Output of a DFT surrogate for known or invented materials:

ML-r²SCAN run on IrSiTa₄ in Cmmm, No. 65 finished: CIELAB lightness L* = 79.7
ML-r²SCAN run on C₂LiLuO₆ in R-3, No. 148 finished: basal-plane hole effective mass = 3.00 m0